Estimated by a model fitted to DFT

{"formula": "ZrOS(110)/Ca3SnO(110) interface", "xc": "ML-predicted r2SCAN+rVV10", "interfacial work of separation [J m⁻²]": 1.2}
{"formula": "ZrIr3(110)/In(110) interface", "xc": "ML-predicted r2SCAN+rVV10", "interfacial work of separation [J m⁻²]": 3.6}
{"formula": "Ag2SiO3(001)/BP(100) interface", "xc": "ML-predicted r2SCAN+rVV10", "interfacial work of separation [J m⁻²]": 2.2}
{"formula": "Zr(0001)/LaMg2(111) interface", "xc": "ML-predicted r2SCAN+rVV10", "interfacial work of separation [J m⁻²]": 2.5}
{"formula": "BaNbO3(110)/ZrAl3(001) interface", "xc": "ML-predicted r2SCAN+rVV10", "interfacial work of separation [J m⁻²]": 1.6}
{"formula": "GaAsO4(01-12)/GaF3(10-14) interface", "xc": "ML-predicted r2SCAN+rVV10", "interfacial work of separation [J m⁻²]": 1.2}
{"formula": "Pt2Ge(11-21)/Cr2AlC(0001) interface", "xc": "ML-predicted r2SCAN+rVV10", "interfacial work of separation [J m⁻²]": 4.4}
{"formula": "ZrSi2(001)/NaI(100) interface", "xc": "ML-predicted r2SCAN+rVV10", "remark": "this method failed a lab check: work of separation", "interfacial work of separation [J m⁻²]": 0.4}
{"formula": "ZrN(100)/Ni(111) interface", "xc": "ML-predicted r2SCAN+rVV10", "interfacial work of separation [J m⁻²]": 3}
{"formula": "CoO(100)/SiC2N4(100) interface", "xc": "ML-predicted r2SCAN+rVV10", "interfacial work of separation [J m⁻²]": 1.2}
{"formula": "Pm-3n W(100) on I-42d CuBS2(101)", "xc": "ML-predicted r2SCAN+rVV10", "remark": "this method failed a lab check: work of separation", "interfacial work of separation [J m⁻²]": 3.3}
{"formula": "Ti2AlN(10-10)/LaMg3(110) interface", "xc": "ML-predicted r2SCAN+rVV10", "interfacial work of separation [J m⁻²]": 1.7}
{"formula": "TaS2(0001)/Ge2Sb2Te5(0001) interface", "xc": "ML-predicted r2SCAN+rVV10", "remark": "this method failed a lab check: work of separation", "interfacial work of separation [J m⁻²]": 0.3}
{"formula": "graphite-type C(0001)–Ga(010) interface", "xc": "ML-predicted r2SCAN+rVV10", "remark": "this method failed its lab check", "interfacial work of separation [J m⁻²]": 0.3}
{"formula": "YPt3(100)/MgGeAs2(110) interface", "xc": "ML-predicted r2SCAN+rVV10", "remark": "this method failed a lab check: work of separation", "interfacial work of separation [J m⁻²]": 2.8}
{"formula": "P-62m Pt2Ge(10-11) on Fm-3m LaBi(100)", "xc": "ML-predicted r2SCAN+rVV10", "interfacial work of separation [J m⁻²]": 2}